Surrogate-model predictions

ZnF2(110) on Ga2AsP(100) [zincblende (110)] was studied in estimated r2SCAN+rVV10, where its work of separation per unit area equals 0.51 J m-2.